Q: What does ML-r2SCAN+rVV10 give for C22H24O2 (space group P-6)?
A: The effective mass of electrons is 5 m₀.

Q: What does ML-r2SCAN+rVV10 give for glassy C58H42 (2.341 g/cc) (remark: a learned potential made the glass)?
A: The ΔE_form is 0.2 eV per atom.

Task: estimate the ML-DFT (r2SCAN) result for Ba2V2Cu4SbMo3 (space group P31m).
Answer: incompressibility 70 GPa

Task: estimate the ML-r2SCAN+rVV10 with HSE06 band edges result for rhombohedral NaInS2(10-14) grown on monoclinic MnPS3(001), fit 2.
Answer: VBO (NaInS2 relative to MnPS3) 0.9 eV

Task: estimate the ML-r2SCAN+rVV10 with HSE06 band edges result for C49 ZrSi2(021) on a scheelite-type CaZnF4(001) substrate (remark: this method failed a lab check).
Answer: barrier height ΦBn 1.8 eV

Q: What does ML-r2SCAN+rVV10 give for neutral V_Ba in Hf3Ba2 (space group I4/mmm) (Ba-rich chemical potentials)?
A: The energy of formation is 1.3 eV.

Task: estimate the ML-DFT (r2SCAN) result for Pt3P7 (space group P1).
Answer: incompressibility 166 GPa

Task: estimate the ML-DFT (r2SCAN) result for the (010) surface of BiLa2InN4 (space group Pmn21).
Answer: ionisation energy 3.7 eV

Task: estimate the ML-DFT (r2SCAN) result for GdAuP (space group P-6m2).
Answer: free-carrier plasma frequency 3.8 eV

Task: estimate the ML-r2SCAN+rVV10 with HSE06 band edges result for F_S in HfS3 (space group P21/m) (under the most favorable growth conditions for the defect) (remark: further charges may be stable).
Answer: ΔHf (EF = E_VBM + Eg/2) 1.2 eV

Task: estimate the ML-DFT (r2SCAN) result for a (0001) slab of BiPd2Sb2 (space group P63/mmc).
Answer: meta-GGA (r2SCAN) adsorption energy for *O 1.2 eV

Q: What does ML-DFT (r2SCAN) give for a (3 1 0) slab of Zr3Ge2 (space group P4/mbm)?
A: The vacuum work function is 3.8 eV.